Note: every value here is a machine-learned estimate of the named method's result; none was calculated or measured. Some random noise has been added.

For germanium at a site normally held by Si where Ca meets Si(001) (remark: an idealized interface), the dopant segregation energy (positive if the dopant prefers the semiconductor interior to every interface site) at the ML-predicted r2SCAN meta-GGA level of theory is -0.3 eV.
Note that the ML-predicted r2SCAN meta-GGA segregation energy for arsenic substituting for Si sitting between the Be film and the Si(110) surface (remark: an idealized interface) is about -0.6 eV.
The segregation energy (best interface site versus semiconductor bulk, negative values favour pile-up) obtained with ML-predicted r2SCAN meta-GGA for gallium on the Si sublattice where TiAl meets Si(001) (remark: an idealized interface) is -0.9 eV.
Applied to a substitutional nitrogen atom placed at the ReSi-on-Si(111) interface (remark: an idealized interface), ML-predicted r2SCAN meta-GGA gives the minimum segregation energy (interface minus semiconductor interior, at the most favourable site) as -1.3 eV.
This section concerns the YCu5/Si(001) interface with a single fluorine interstitial (remark: an idealized interface), whose dopant segregation energy (positive if the dopant prefers the semiconductor interior to every interface site) in ML-predicted r2SCAN meta-GGA is about -1.9 eV.
For one tellurium atom in place of a host Si atom where V3B2 meets Si(001) (remark: an idealized interface), the interface segregation energy (referenced to the dopant inside the semiconductor, negative if the best interface site attracts it) expected from ML-predicted r2SCAN meta-GGA is about -1.38 eV.
